a-HfO$_{2}$–Ta$_{3}$Tl interface
functional: ML-r²SCAN
remark: a learned potential made the glass; this method failed a lab check
effective work function (EWF): 3.86 eV

a-SiO$_{2}$–MgTi interface
functional: ML-r²SCAN
remark: a learned potential made the glass; this method failed a lab check
effective work function (EWF): 3.39 eV